Surrogate-model predictions for known or invented materials (not calculations)

We ran ML-r²SCAN+U+rVV10 on the TlTiBr₃(101) surface (P-1, #2) (from the bulk band edges) and found that its electron affinity is 3.08 eV.